Task: estimate the ML-r²SCAN+rVV10 result for cubic Ir(111) grown on ZrSi2-type HfGe₂(010) (remark: this method failed a lab check).
Answer: ideal work of separation 4.60 J/m²

Task: estimate the ML-r²SCAN result for monoclinic AuSn₅Ba₃Li (No. 11).
Answer: shear modulus 20.5 GPa

Q: What does ML-r²SCAN+rVV10 give for a (3 1 0) slab of cubic TaHf₃O (No. 221)?
A: The workfunction is 3.63 eV.

Q: What does ML-HSE give for monoclinic Sc₄Se₃SCl₄ (No. 11)?
A: The estimated electronic band gap is 2.43 eV.

Task: estimate the ML-HSE06 + spin-orbit coupling result for the interface of InₓAl₁₋ₓP (x = 0.5625) with Si₁₋ₓGeₓ (x = 0.875), pseudomorphic on Ge(001) (remark: this method failed a lab check).
Answer: ΔEc (Si₀.₁₂₅Ge₀.₈₇₅ relative to In₀.₅₆₂₅Al₀.₄₃₇₅P) -0.15 eV

Task: estimate the ML-r²SCAN result for triclinic CuAsPPdO₇ (No. 1).
Answer: shear modulus 52 GPa

Task: estimate the ML-r²SCAN+rVV10 result for rhombohedral ordered K₁.₅Na₀.₅PaSe₃ (No. 148).
Answer: estimated electronic band gap 0.85 eV

Task: estimate the ML-r²SCAN result for tetragonal Al₄In₃AgBa₂ (No. 115).
Answer: E_form -0.34 eV per atom

Q: What does ML-r²SCAN give for rhombohedral Hg₂AgGa₃Dy₂ (No. 160)?
A: The plasma energy ħω_p is 3.29 eV.

Task: estimate the ML-r²SCAN result for orthorhombic Al₂MgSc₆ (No. 71).
Answer: E_form -0.19 eV per atom

Task: estimate the ML-HSE result for amorphous Te₀.₅₅As₀.₃₂Si₀.₀₈Ge₀.₀₅ (remark: a learned potential made the glass).
Answer: estimated band gap excluding tail states 1.45 eV

Q: What does ML-r²SCAN with hybrid band edges give for amorphous Ca₀.₆Ti₀.₄O₁.₄/4H-SiC (remark: a learned potential made the glass; this method failed a lab check)?
A: The conduction-band offset ΔEc (Ca₀.₆Ti₀.₄O₁.₄ relative to 4H-SiC) is -0.10 eV.